ML estimates for possibly hypothetical materials

With ML-r²SCAN+rVV10, we obtain for amorphous Al57Hf38Ti5 oxide (remark: a learned potential made the glass) a mean bond distance of 1.952 Å.
With ML-r²SCAN+rVV10, we obtain for ZrGeSeTe3 in Pmn21 an energy separation to the next conduction band of 0.01 eV.
Calculations on VBiMn₂O₆ in R3̄, #148 with ML-DFT (r2SCAN) yield a highest polar longitudinal optical phonon frequency of 739 cm^-1.
Calculations on WPdBaO₆ in P312, #149 with ML-DFT (r2SCAN) yield a widest gap in the phonon density of states of 124 cm^-1.
Calculations on an AuCu₃/InP(001) Schottky junction with ML-r²SCAN with HSE06 band edges (remark: this method failed a lab check) yield a Schottky barrier height for holes of 0.92 eV.
With ML-r²SCAN+rVV10 shifted to the HSE06 gap, we obtain for C₁₄H₁₆O₄Te in P1̄, #2 an α at 589 nm (direct transitions only) of 0.0 per μm.
With ML-DFT (r2SCAN), we obtain for Mn₂₁Cr₂C₆ in P2/c, #13 an average interband dielectric loss factor ε″ over the 800–2500 nm band of 38.1.
Calculations on Pt₄ZrLa₂As₃ in P4̄m2, #115 with ML-DFT (r2SCAN) yield an ε_2^inter(2 eV) of 15.0.